- TiCa7O12 (P21, #4): ML-r2SCAN+U and HSE06 absolute hydrostatic piezoelectric constant d_h 0.79 pC/N
- ordered Ba2Sn0.875Ge0.125S4 (P1, #1): ML-r2SCAN+rVV10 and PBEsol+U absolute hydrostatic piezoelectric constant d_h 2.20 pC/N
- CuAuIn2S4 (I-4, #82): ML-r2SCAN+rVV10 and r2SCAN absolute hydrostatic piezoelectric constant d_h 0.06 pC/N
- Na3SnGe2P3 (Cm, #8): ML-r2SCAN meta-GGA absolute hydrostatic piezoelectric constant d_h 2.81 pC/N
- Mg3Ti2O7 (Imm2, #44): ML-r2SCAN meta-GGA absolute hydrostatic piezoelectric constant d_h 15.94 pC/N
- Ca2MgO3 (Cmc21): ML-r2SCAN meta-GGA absolute hydrostatic piezoelectric constant d_h 9.63 pC/N
- SrTiTeS6 (P312, #149): ML-r2SCAN meta-GGA absolute hydrostatic piezoelectric constant d_h 0.66 pC/N
- Cu2CdSiTeS3 (Cm): ML-r2SCAN meta-GGA absolute hydrostatic piezoelectric constant d_h 0.82 pC/N
- KZn2(BO3)Br2 (R32, #155): ML-r2SCAN meta-GGA absolute hydrostatic piezoelectric constant d_h 0.04 pC/N
- C15H17Cl2NO (Cc, #9): ML-r2SCAN and HSE06 absolute hydrostatic piezoelectric constant d_h 2.60 pC/N
- AuAlTe2 (I-42m, #121): ML-r2SCAN+rVV10 and r2SCAN absolute hydrostatic piezoelectric constant d_h 0.04 pC/N
- Cd2Hf2As3P (C2): ML-r2SCAN meta-GGA absolute hydrostatic piezoelectric constant d_h 0.60 pC/N
- Hf4NbV7O28 (P1, #1): ML-r2SCAN+U+rVV10 and HSE06 absolute hydrostatic piezoelectric constant d_h 0.72 pC/N
- AgAlW2O8 (I-4, #82): ML-r2SCAN meta-GGA absolute hydrostatic piezoelectric constant d_h 0.00 pC/N
- HgAsSe (I212121): ML-r2SCAN meta-GGA absolute hydrostatic piezoelectric constant d_h 1.25 pC/N
- FeGaAlS4 (P41, #76): ML-r2SCAN+U and HSE06 absolute hydrostatic piezoelectric constant d_h 0.07 pC/N
- CdBr (F-43m, #216): ML-r2SCAN meta-GGA absolute hydrostatic piezoelectric constant d_h 0.00 pC/N
- ordered ZnTe0.2Se0.8 (P3m1, #156): ML-r2SCAN+rVV10 and r2SCAN absolute hydrostatic piezoelectric constant d_h 0.53 pC/N
- AgZn2VSe4 (I-42m, #121): ML-r2SCAN meta-GGA absolute hydrostatic piezoelectric constant d_h 0.05 pC/N
- NaNiSiO3(OH) (P212121, #19): ML-r2SCAN meta-GGA absolute hydrostatic piezoelectric constant d_h 0.00 pC/N
- MgAl3SiP5 (P1, #1): ML-r2SCAN meta-GGA absolute hydrostatic piezoelectric constant d_h 0.21 pC/N
- TlBS3 (Cc, #9): ML-r2SCAN meta-GGA absolute hydrostatic piezoelectric constant d_h 10.67 pC/N
- MgInAlO4 (I-4, #82): ML-r2SCAN meta-GGA absolute hydrostatic piezoelectric constant d_h 0.01 pC/N
- ordered Hg0.5Zn0.5S (I-42d, #122): ML-r2SCAN meta-GGA absolute hydrostatic piezoelectric constant d_h 0.08 pC/N